Estimates, from a fitted model

Columns: ML-estimated bulk modulus [GPa]; ML-estimated formation enthalpy per atom [eV/atom]; ML-estimated H_V [GPa]; ML-estimated average atomic volume [Å³]; ML-estimated coefficient of linear thermal expansion [10⁻⁶/K]
potassium osmium sulfide (KOs2S6): 49.3, -0.57, 4.06, 20, 14.7
cesium yttrium selenide (CsYSe2) (space group R-3m): 38.8, -2.02, 1.69, 32, 16.2
VGeCl: 48.1, -0.83, 3.20, 18.5, 17.9
CuRe3: 299, 0.02, 7.0, 14.1, 7.0
Rb0.75Cs0.25CSN: 12.8, -0.47, 0.82, 24, 35.5
LuBi6: 42.4, -0.23, 0.73, 32, 16.3
Co0.51Zn0.49O (space group Fm-3m): 181, -1.52, 5.5, 10.0, 12.8
scandium indium boride (Sc5InB2): 89, -0.56, 5.9, 18.5, 9.5
ScIn5Rh (space group P4/mmm): 83, -0.48, 2.22, 21, 15.4
BaFe2Ga2O7: 104, -2.19, 6.4, 14.1, 7.2
Bi6Li8Sb13Sn5: 37.8, -0.28, 1.41, 27, 18.1
chromium rubidium oxide (CrRb6O6): 26.3, -1.76, 1.57, 22, 28.6
Fe0.8V0.2F2: 90, -2.61, 3.70, 12.1, 11.3
CGa3O11Sm3: 149, -2.89, 8.2, 12.1, 8.9
holmium thallium sulfide (HoTlS2): 49.4, -1.67, 1.78, 26, 15.3
BaMn2O8P2: 69, -2.74, 3.86, 12.8, 13.0
barium palladium oxide (BaPdO3): 87, -1.72, 5.1, 14.5, 11.0
cesium manganese bromide (Cs2MnBr7): 11.9, -1.34, 0.81, 34, 38.1
FeCu3 intermetallic: 136, 0.08, 2.53, 11.9, 15.9
IRb3Se: 13.1, -1.42, 0.362, 45, 33.6
zinc iron selenide (Zn0.8Fe0.2Se): 60, -0.76, 1.92, 23, 8.6
AlTe: 27.9, -0.52, 0.71, 29, 16.2
Bi3Rh: 68, -0.16, 1.90, 27, 13.6
Ir6O13Si2: 253, -1.32, 16.8, 10.5, 6.0